README: all listed values are machine-learned estimates of what the stated method would give and should not be cited as calculations or measurements. Some random noise has been added.

System: GaAs with the O interstitial sitting right next to substitutional Bi on the As site; functional: ML-HSE06; association energy (energy released on pairing, with all species neutral): -0.1 eV.
For Cu2O containing interstitial C and vanadium occupying one Cu site as nearest neighbours, the complex binding energy (sum of the two neutral formation energies minus that of the neutral pair) expected from ML-HSE06 is 2.57 eV.
For a system consisting of substitutional B on the Hf site in the first coordination shell of one As atom in place of a host Hf atom in polar orthorhombic HfO2, the ML-HSE06 pair binding strength (energy by which the neutral pair lies below its separate neutral constituents) is 4.3 eV.
What does ML-HSE06 give for the pairwise binding energy of an interstitial N atom immediately neighbouring an extra Zr atom between lattice sites in HfZrO4 (Pc) (remark: all defects neutral)? 4.7 eV.
For the Mn adatom in the first coordination shell of an extra Co atom on the monolayer in monolayer MoTe2, we find the ML-HSE06 association energy (energy released on pairing, with all species neutral) to be 1.0 eV.
For reference, the ML-HSE06 pairwise binding energy for the S-on-F substitution next to Cu at an interstitial site in fluorite CaF2 (remark: all defects neutral) is 5.6 eV.
Note that the ML-HSE06 pair dissociation energy (energy needed to split the neutral pair into isolated neutral defects) for an extra Zn atom between lattice sites adjacent to an interstitial Nb atom in bixbyite Y2O3 is 1.5 eV.
Q: What is the ML-HSE06 pair binding energy for the 1NN complex of Ag occupying one Si site with substitutional In on the Zr site in ZrSiO4 (I41/amd) (remark: all defects neutral)? A: 0.2 eV.
The neutral-pair binding energy (positive when the pair is more stable than its separate neutral parts) obtained with ML-HSE06 for CaF2 with a vacancy left by a missing F atom sitting right next to Se at a site normally held by F is 4.0 eV.
